Properties predicted by machine learning for materials that may not exist.

[ML-r2SCAN+rVV10 with HSE06 band edges] 1L WSe₂/W(111) interface (remark: this method failed a lab check): electron barrier = 0.70 eV
[ML-r2SCAN+rVV10 with HSE06 band edges] 1L HfSe₂/TaSe₂ interface (remark: this method failed a lab check): electron barrier = 0.77 eV
[ML-r2SCAN+rVV10 with HSE06 band edges] monolayer WSe2 on TiC(100) (remark: this method failed a lab check): electron barrier = 0.99 eV
[ML-r2SCAN+rVV10 with HSE06 band edges] 1L SnS₂/ZrSiS interface (remark: this method failed a lab check): electron barrier = 0.26 eV